Estimates for ideal, clean interfaces

Q: What does ML-r2SCAN+rVV10 give for Fm-3m Cu(110) on F-43m CuCl(110) (remark: this method failed a lab check: work of separation)?
A: The work of separation W_sep is 1.49 J/m^2.